Compound; Space group; Case; Method; Result
aluminum indium sulfide (AlInS3); No. 36; at 300 K; ML-r2SCAN+rVV10; isotopically pure lattice thermal conductivity 5 W/(m K)
CuHg2AlTe4; I-4; temperature: 300; ML-r²SCAN; mean lattice thermal conductivity with one isotope of each element at 300 K by the Boltzmann equation in r2SCAN 1.2 W/(m K)
Al2AsP; Pmc21; at 300 K; ML-r²SCAN; isotopically pure lattice thermal conductivity 53 W/(m K)
Rb3(SO4)F; No. 140; at 300 K; ML-r²SCAN; isotopically pure lattice thermal conductivity 0.7 W/(m K)
Ba4Ra2MgFe2O9; No. 2; temperature: 300; ML-r²SCAN; mean lattice thermal conductivity with one isotope of each element at 300 K by the Boltzmann equation in r2SCAN 1.5 W/(m K)
ordered Mg0.4Hg0.2Zn0.4S; No. 119; -; ML-r2SCAN+rVV10; mean lattice thermal conductivity with one isotope of each element at 300 K by the Boltzmann equation in r2SCAN 4 W/(m K)
La4GeTe4; C2/m; at 300 K; ML-r2SCAN+rVV10; isotopically pure lattice thermal conductivity 3 W/(m K)
lithium aluminum tin sulfide (LiAlSnS4); No. 82; -; ML-r²SCAN; mean lattice thermal conductivity with one isotope of each element at 300 K by the Boltzmann equation in r2SCAN 7 W/(m K)